Machine-learning estimates, not calculations

Fm-3m ScS(100) on Im-3m Fe(100) was studied in ML-predicted r2SCAN+rVV10, where its ideal work of separation (W_sep) equals 2 J m-2.

Within ML-predicted r2SCAN+rVV10, a Pt(111)/MoB₂(10−14) stack (remark: this method has passed no lab check, and failed one on pairs that react) is found to have a separation work of 4 J m-2.

NbGe₂(10-10) covered by Pt₃Si(110) was studied in ML-predicted r2SCAN+rVV10, where its ideal work of separation (W_sep) equals 3.2 J m-2.

Within ML-predicted r2SCAN+rVV10, Cmcm Fe3Al2Si4(001) on R-3m TlErS2(0001) (remark: this method failed a lab check: work of separation) is found to have an ideal work of separation (W_sep) of 0.7 J m-2.